# ML estimates for materials that may not exist (not calculations)

ML-r2SCAN meta-GGA gives tetragonal ordered Cd0.5Zn0.5O (I-42d, tetragonal) an effective mass of holes of 1.62 m_e.

ML-DFT (PBEsol) predicts that triclinic Ag2Ca3FeZn6 (P-1, triclinic) has a room-temperature resistivity of 52 μΩ·cm.

ML-r2SCAN meta-GGA gives tetragonal Bi3Si3Te5 (I4/mmm, tetragonal) a shear modulus μ of 16.0 GPa.

ML-r2SCAN meta-GGA predicts that a (001)-oriented monoclinic Br4Sc4SeY surface (P2/m, monoclinic) has a surface energy γ of 0.05 J/m^2.

ML-r2SCAN meta-GGA gives amorphous Al53Si39Sr8 oxynitride with 8% N (remark: a learned potential made the glass) an estimated electronic gap counting tail states of 3.78 eV.

ML-r2SCAN meta-GGA gives tetragonal Al3IrTa2 (P4/mmm, tetragonal) a formation energy of -0.56 eV atom⁻¹.

ML-r2SCAN with HSE06 band edges predicts that nitrogen at the oxygen position (NO) in lithium niobate-type GeMgO3 (remark: further charges may be stable) has a (0/−1) defect level above the top of the valence band of 2.83 eV.

ML-r2SCAN meta-GGA predicts that a neutral boron vacancy (VB) in triclinic B9Li4S9 (P-1, triclinic) (μ_B at the B-rich limit) has an E_form of 1.81 eV.

ML-r2SCAN meta-GGA gives monoclinic Ag2Cr2O6Pd (C2/m, monoclinic) (at T = 300 K) an isotopically pure lattice thermal conductivity of 24.5 W/mK.

an ML model of a dielectric-dependent hybrid + spin-orbit coupling gives the LaGaO3–BiAlO3 heterointerface, strained to SrTiO3 (001) (remark: this method failed a lab check) a band offset CBM(BiAlO3) − CBM(LaGaO3) of -2.18 eV.

ML-r2SCAN+rVV10 gives Sb(0001) on Al2O3(01−12) (corundum structure) (remark: this method failed a lab check) an ideal work of separation (W_sep) of 0.38 J/m^2.

ML-r2SCAN+rVV10 gives a (0001)-oriented rhombohedral In3Se surface (R-3m, rhombohedral) a surface energy γ of 0.49 J/m^2.

ML-r2SCAN+rVV10 gives monolayer MoSe2 on Nb(110) a rigid work of separation of 1.70 J/m^2.

ML-r2SCAN+rVV10 gives a-SiN0.613 (2.911 g/cm3) (remark: a learned potential made the glass) an elastic modulus of 201 GPa.

ML-r2SCAN meta-GGA gives a dilute Co impurity in bcc Nb a solution energy relative to the elemental solute of 0.27 eV.

ML-r2SCAN meta-GGA predicts that a-La20.6Zr14Te2.2O63.2 (remark: a learned potential made the glass) has a zero-frequency dielectric constant of 24.3.